Wherever a method is named below, the value is a machine-learned estimate of what it would give, not a calculation or measurement. Some random noise has been added.

Surrogate r²SCAN+rVV10 predicts the relaxed work of separation (impurity left on the energetically preferred surface) for an interface holding an amount of S equivalent to 1.62 ML between Na(110) and N-terminated ε-TaN-structured TaN(11$\bar{2}$1) (remark: this method has passed no lab check, and failed one on pairs that react) to be about 0.8 J/m².
Entry for an extra Pt atom between lattice sites at the Au/Si(111) interface (remark: an idealized interface): surrogate r²SCAN segregation energy (negative when the best interface site is more stable than a site inside the semiconductor) = about -1.6 eV.
Result for Na on Si's site next to S on Ge's site in zinc-blende SiGe (F-43m, an ordered alloy), surrogate HSE06 level, pairing energy for neutral pair from neutral constituents (energy cost of separating the pair): 3.30 eV.
System: O replacing C complexed with As replacing C in 3C-SiC (F-43m); functional: surrogate HSE06; binding energy Eb (neutral pair from neutral constituents, energy released on pairing): about 0.44 eV.
The relaxed work of adhesion that surrogate r²SCAN+rVV10 assigns to an interface holding an amount of Si equivalent to 0.17 ML between Cr(110) and La$_2$O$_3$(0001) (remark: this method failed a lab check: a work of adhesion's change between two substrates) is 1.5 J/m².
The value we adopt for the surrogate r²SCAN segregation energy of substitutional Si at the buried interface of Sn-covered Ge(111) (remark: an idealized interface) is -0.33 eV.
With surrogate HSE06, the pairing energy for neutral defects (energy cost of separating the pair) for a complex of a silver interstitial defect and an oxygen vacancy defect (Ag_i–Vac_O) in hexagonal lanthana is 3.0 eV.
Q: What is the surrogate HSE06 binding energy (positive if they attract) (between neutral defects) for P on Se's site next to interstitial Mn in 2H-WSe2 (P63/mmc)? A: about 1.94 eV.
What does surrogate r²SCAN give for the relaxed adhesion energy (work per area to split the interface, minimized over which surface keeps the impurity) of the Rh(001)-on-LiNbO$_3$(11$\bar{2}$0) interface carrying 8.6 atoms/nm² of Mg (remark: not checked against measurements)? 1.3 J/m².
With the surrogate HSE06 functional, the Eb for neutral defects (> 0 is attractive) for the chlorine–scandium complex (Cl_i–Sc_i) in CaF2 (#225) works out to 7.1 eV.
